Surrogate-model predictions (not calculations)

With an ML model of a learned potential, we obtain for amorphous Sb9As9Te82 a density of 5.9 g/cm³. With an ML model of a learned potential, we obtain for amorphous Si50La43Ti7 oxide a density of 4.3 g/cm³. With an ML model of a learned potential, we obtain for amorphous Ge30Se54Sb16 a density of 4.7 g/cm³. Calculations on melt-quenched amorphous As₄₇S₁₆Se₃₁Si₆ with an ML model of a learned potential yield a density of 3.7 g/cm³. With an ML model of a learned potential, we obtain for amorphous Si38Ta35La27 oxide a density of 5.4 g/cm³. Calculations on melt-quenched amorphous As₈S₆₈Sb₂₄ with an ML model of a learned potential yield a density of 3.5 g/cm³. Calculations on melt-quenched amorphous Si₀.₅₆La₀.₃₂Ta₀.₁₂O₁.₉ with an ML model of a learned potential yield a density of 4.3 g/cm³. With an ML model of a learned potential, we obtain for melt-quenched amorphous Ge₃₁Se₄₁Si₁₂Te₁₆ a density of 4.3 g/cm³. With an ML model of a learned potential, we obtain for melt-quenched amorphous Al₀.₅Sn₀.₃₂Sc₀.₁₈O₁.₆₆ a density of 3.9 g/cm³. With an ML model of a learned potential, we obtain for melt-quenched amorphous Ge₂₂S₃₃Sb₁₀Se₃₅ a density of 3.6 g/cm³. Calculations on melt-quenched amorphous As₂₈Ga₁₉S₁₈Te₃₅ with an ML model of a learned potential yield a density of 4.7 g/cm³. Calculations on melt-quenched amorphous Ge₂₃S₄₉Si₂₈ with an ML model of a learned potential yield a density of 2.3 g/cm³. Calculations on melt-quenched amorphous Ga₁₃Se₁₉Te₆₈ with an ML model of a learned potential yield a density of 5.4 g/cm³. Calculations on melt-quenched amorphous Si₀.₈₅Sc₀.₁₅OxNy (N/(N+O) = 0.18) with an ML model of a learned potential yield a density of 2.6 g/cm³. Calculations on melt-quenched amorphous La₀.₆₃Si₀.₃₂Ta₀.₀₅OxNy (N/(N+O) = 0.1) with an ML model of a learned potential yield a density of 5.4 g/cm³. With an ML model of a learned potential, we obtain for melt-quenched amorphous Si₀.₆₂Al₀.₃₁Y₀.₀₇OxNy (N/(N+O) = 0.3) a density of 2.9 g/cm³. Calculations on amorphous Sr38Si33Ta29 oxynitride with 14% N with an ML model of a learned potential yield a density of 5.0 g/cm³. With an ML model of a learned potential, we obtain for melt-quenched amorphous Ge₃₂Sb₅Te₆₃ a density of 5.5 g/cm³. With an ML model of a learned potential, we obtain for melt-quenched amorphous Ga₅Ge₂₉Se₄₅Si₂₁ a density of 4.1 g/cm³. Calculations on amorphous As14Ga9Ge8Se69 with an ML model of a learned potential yield a density of 4.2 g/cm³. Calculations on amorphous As77Al11Mg8Ta4 oxynitride with 37% N with an ML model of a learned potential yield a density of 4.2 g/cm³. Calculations on amorphous As17Ge11Se56Te16 with an ML model of a learned potential yield a density of 4.4 g/cm³. Calculations on amorphous Ge22Si6Se72 with an ML model of a learned potential yield a density of 3.7 g/cm³. Calculations on melt-quenched amorphous Te₀.₈₅Sc₀.₁₅O₁.₉₂₅ with an ML model of a learned potential yield a density of 4.6 g/cm³. Calculations on amorphous As63Se28Te9 with an ML model of a learned potential yield a density of 4.5 g/cm³. With an ML model of a learned potential, we obtain for amorphous Y54Si28Ti18 oxide a density of 4.3 g/cm³. With an ML model of a learned potential, we obtain for amorphous As25Sb7Se44Te24 a density of 4.8 g/cm³. With an ML model of a learned potential, we obtain for melt-quenched amorphous Si₀.₅₉Ti₀.₄₁O₂ a density of 2.8 g/cm³. With an ML model of a learned potential, we obtain for amorphous Te38Al36Ta26 oxide a density of 4.8 g/cm³. Calculations on amorphous Si88Sr8La4 oxynitride with 37% N with an ML model of a learned potential yield a density of 3.0 g/cm³. Calculations on amorphous Si39Mg37Sc24 oxide with an ML model of a learned potential yield a density of 2.9 g/cm³. With an ML model of a learned potential, we obtain for melt-quenched amorphous Si₀.₅₅Mg₀.₃₅Ta₀.₁O₁.₇ a density of 3.1 g/cm³.